# Surrogate-model predictions for possibly hypothetical materials (not simulated directly)

Crystal  Symmetry  Theory  Intraband plasma frequency [eV]
Sc₈Fe₂Au  #12  ML-r2SCAN  1.46
Mg2NiCo  P4/mmm  ML-r2SCAN  4.20
ThCr₄Si₂  #44  ML-r2SCAN  1.63
NaMn₃(BO₃)₄  #155  ML-r2SCAN+U  1.17
Mg₆AuAl₂  #189  ML-r2SCAN  5.67
BaIn₂Ga₄  #71  ML-r2SCAN  4.64
LaTi2Co2  I4/mmm  ML-r2SCAN  3.59
Hf6FeAl2  P-62m  ML-r2SCAN  3.36
LiSc₄Si₈Pt₆Au  #115  ML-r2SCAN  3.86
Mn3Pt12Sn  P4/mmm  ML-r2SCAN  4.31
SeY3Pd12  P4/mmm  ML-r2SCAN  3.33
ordered LaIn₀.₈Al₀.₂  #123  ML-r2SCAN  3.00
AgAuZn₃  #63  ML-r2SCAN  7.25
Y₇AlNi₉Sn₅  #8  ML-r2SCAN  2.40
Mg₃Sc₃P₈Pt₈  #71  ML-r2SCAN  2.65
NbAl₆Ga₄Co₅Ir₅  #166  ML-r2SCAN  3.43